Estimated by a model fitted to DFT

1. SrZnO2 (001) with a HfSi (001) overlayer: estimated r2SCAN+rVV10 (remark: this method failed a lab check: work of separation) work of separation (WoS) 1.81 J m-2
2. Nb2O5 (100) with a K3P (0001) overlayer: estimated r2SCAN+rVV10 work of separation (WoS) 0.72 J m-2
3. Ag(001) on SnO2(100) (rutile structure): estimated r2SCAN+rVV10 (remark: this method failed a lab check: a work of adhesion's change between two substrates) interfacial cleavage energy 0.99 J m-2
4. Ce(001) on PtSi(011) (MnP structure): estimated r2SCAN+rVV10 (remark: this method has passed no lab check, and failed one on pairs that react) interfacial cleavage energy 3.31 J m-2
5. Zr3GeO8 (001) with an InNbO4 (010) overlayer: estimated r2SCAN+rVV10 work of separation (WoS) 2.48 J m-2
6. WO2 (100)/AgMg (110) interface: estimated r2SCAN+rVV10 (remark: this method has passed no lab check, and failed one on pairs that react) interfacial cleavage energy 1.63 J m-2
7. P63/mmc Hf(10-10) on P2/c MgWO4(010): estimated r2SCAN+rVV10 (remark: this method failed a lab check: work of separation) work of separation (WoS) 2.25 J m-2
8. Cs (100) with a Ti6O (0001) overlayer: estimated r2SCAN+rVV10 work of separation (WoS) 1.07 J m-2
9. I4/mmm TiAl3(001) on I-4 ZnAl2Se4(001): estimated r2SCAN+rVV10 (remark: this method failed a lab check: work of separation) work of separation (WoS) 1.79 J m-2
10. Pt(001) on NaTaO3(001) (orthorhombic perovskite structure): estimated r2SCAN+rVV10 (remark: this method failed a lab check: a work of adhesion's change between two substrates) interfacial cleavage energy 1.14 J m-2
11. Fm-3m Co2FeAl(100) on P213 ZrOS(100): estimated r2SCAN+rVV10 (remark: this method failed a lab check: work of separation) work of separation (WoS) 2.71 J m-2
12. P-3m1 BaMg2P2(0001) on Fm-3m Cs2SnCl6(111): estimated r2SCAN+rVV10 work of separation (WoS) 0.52 J m-2
13. BaSiF6 (10-10) with a Gd2Ti2O7 (110) overlayer: estimated r2SCAN+rVV10 work of separation (WoS) 0.48 J m-2
14. PtSi (100) with a Ti2GaN (0001) overlayer: estimated r2SCAN+rVV10 work of separation (WoS) 4.45 J m-2
15. La2Pd2O5 (110) with a PdCoO2 (0001) overlayer: estimated r2SCAN+rVV10 (remark: this method failed a lab check: work of separation) work of separation (WoS) 2.2 J m-2
16. ZnCN2 (110) with an YbHg (100) overlayer: estimated r2SCAN+rVV10 (remark: this method failed a lab check: work of separation) work of separation (WoS) 1.41 J m-2